Output of a DFT surrogate for materials that may not exist:

## Ga₂₇As₂₆N (#1), N-site C (CN)
ML-r2SCAN with HSE06 band edges results
remark: further charges may be stable
transition level above valence band (0/-1): 0.01 eV

## amorphous Sb29Ga11Te60
ML-r2SCAN+D3 results
remark: a learned potential made the glass
formation energy: -0.07 eV/atom

## BaMgZnBi₂ (#156)
ML-r2SCAN+rVV10 results
plasma frequency: 0.62 eV

## BaSr₄Zn₉In₆Se₂₃ (#86)
ML-r2SCAN+rVV10 results
remark: without LO-TO splitting
top optical phonon: 258 cm⁻¹

## Ni₂Sn₄Te (#166)
ML-r2SCAN meta-GGA results
plasma frequency: 4.61 eV

## SbPdSe (#198), (100) facet
an ML model of the study of adsorption in HSE06+D4 (starting from r2SCAN's structures) results
adsorption energy of H by HSE06+D4: 0.06 eV

## melt-quenched amorphous Ni-Ti-Mo (34 at.% Ti and 22 at.% Mo, balance Ni)
ML-r2SCAN meta-GGA results
remark: a learned potential made the glass; the modulus is about 15% above a fully relaxed glass's
Young's modulus: 126 GPa

## Ca₂BeHgS₄ (#121)
ML-HSE06 hybrid DFT results
predicted band gap: 2.67 eV

## amorphous Ge30Si11S59
ML-r2SCAN+rVV10 results
remark: a learned potential made the glass
formation energy: -0.36 eV/atom

## AgNi₅Se₈ (#216), (111) facet
ML-r2SCAN meta-GGA results
surface energy: 0.54 J/m²

## In₃PO₄ (#173)
ML-HSE06 hybrid DFT results
predicted band gap: 0.94 eV

## CrSi₂P₄ (#160), Si-site As (AsSi), in the growth limit that most favours this defect
ML-r2SCAN with HSE06 band edges results
remark: further charges may be stable
formation energy with Fermi level in mid gap: 0.93 eV